ML-r²SCAN gives the (110) Al₂Cu₅Pt₁₂Y₄ surface in Fm3̄m a work function of 4.2 eV.

ML-r²SCAN gives the (01-15) surface of V4Mn in R-3m a work function of 4.1 eV.